These calculated values have been blurred a little, so none is exact.

The predicted association energy (neutral pair from neutral constituents, isolated defects minus complex) for a germanium–silicon defect pair (Ge_Al–Si_Al) in α-Al₂O₃ (R3̄c, #167), using approximate DFT-HSE06, is about 3.15 eV.
With exchange and correlation described by approximate DFT-HSE06, the association energy (Be_Ga⁻ + Si_As⁻ -> (Be_Ga–Si_As)²⁻, isolated defects minus complex) for a beryllium–silicon defect pair (Be_Ga–Si_As) in cubic GaAs is about -0.4 eV.
For reference, the approximate DFT-r2SCAN impurity segregation energy (interface minus bulk GaAs) for interfacial Ge occupying Ga or In lattice sites in the In₀.₂₅Ga₀.₇₅As/GaAs(001) heterostructure (1.56·10¹⁴ at./cm²) is 0.0 eV.
The approximate r2SCAN+rVV10 with HSE06 band edges value of the conduction band step from Mg₂Sn to WSe₂ for WSe₂(0001) on a Mg₂Sn(111) substrate is about 0.0 eV.
Question: For In0.375Al0.625As0.25Sb0.75/Al0.9375Ga0.0625Sb on GaSb(110), what is the conduction band step from In₀.₃₇₅Al₀.₆₂₅As₀.₂₅Sb₀.₇₅ to Al₀.₉₃₇₅Ga₀.₀₆₂₅Sb in approximate HSE06+SOC? Answer: 0.1 eV.
The value we adopt for the approximate r2SCAN+rVV10 with HSE06 band edges conduction band step from PtTeSe to HfSSe of monolayer HfSSe stacked on monolayer PtTeSe is -0.9 eV.
Going by approximate HSE06+SOC, the valence band step from GaAs₀.₅₆₂₅Sb₀.₄₃₇₅ to Al₀.₁₂₅Ga₀.₈₇₅As₀.₅₆₂₅Sb₀.₄₃₇₅ for the Al₀.₁₂₅Ga₀.₈₇₅As₀.₅₆₂₅Sb₀.₄₃₇₅/GaSb₀.₄₃₇₅As₀.₅₆₂₅ heterojunction (substrate: InP(001)) should be about 0.00 eV.
Entry for a scandium–scandium defect pair (Sc_Hf–Sc_Hf) in ZrHfO₄ (Pc, #7, alloy in an ordered configuration): approximate DFT-HSE06 metastable (−/2−) charge transition level below the CBM = 4.9 eV.
This section concerns Si₀.₅Ge₀.₅ on Ge(001) with a substitutional Te impurity (Ge or Si site) at the interface (1.55·10¹⁴ at./cm²) (remark: the alloy is an ordered stand-in), whose energy to move the dopant from the germanium interior to the Si₀.₅Ge₀.₅ interior in approximate DFT-HSE06 is about -0.28 eV.
[approximate DFT-r2SCAN] The formation energy of a vacancy for vacancy-assisted diffusion of substitutional rhenium on nickel sites in fcc Ni (Fm3̄m, #225) is 1.43 eV.
The table lists the approximate DFT-r2SCAN lowest calculated energy vs. the NN pair (charge -1, separation 3.55 Å) for a chlorine–lithium defect pair (Cl_O–Li_Ga) in beta-Ga₂O₃ (C2/m, #12) as about 1.2 eV.
Property: bulk-to-site segregation energy; system: an amorphous Ti₀.₅₀(Si,Ge)0.50 contact to Si₀.₅Ge₀.₅ with P replacing Ge at film site 11 (neighbors: 6 Ti + 2 Si, sample 10); approximate r2SCAN (VASP, relaxed) value: about -1.6 eV.
The short answer is that the approximate DFT-r2SCAN (0/2−) charge transition level above the VBM for Al on Si's site next to P on Si's site in Si2N2O (Cmc21) is 4.76 eV.
